Output of a DFT surrogate for real and hypothetical materials

With ML-DFT (r2SCAN), we obtain for Pt3IrSr2 (R-3m) a wavelength (dip in reflectance) of 498 nm.
With ML-DFT (r2SCAN), we obtain for BaCoOSe (P21/m) a mean phonon frequency of 190 cm-1.
With ML-r2SCAN+rVV10 shifted to the HSE06 gap, we obtain for Sn2SSe3 (Pm) an onset of direct absorption at 10 per μm of 2.4 eV.
With ML-DFT (r2SCAN), we obtain for Pt7CaSi2P2 (I4/mmm) a bulk over shear modulus of 2.9.
Calculations on Cu3LiO2 (R-3m) with ML-r2SCAN shifted to the HSE06 gap yield a birefringence at long wavelengths of 0.20.
Calculations on InBiO4 (Cmmm) with ML-DFT (r2SCAN) yield a Debye temperature of 400 K.
With ML-DFT (r2SCAN), we obtain for the neutral point defect V_{C} in SnY2LaC (P4/mmm) a change of the net moment by a vacancy of 0.00 μB.
With ML-r2SCAN+SOC, we obtain for BiRbK2 (Cmcm) a valence spin splitting of 0.0 meV.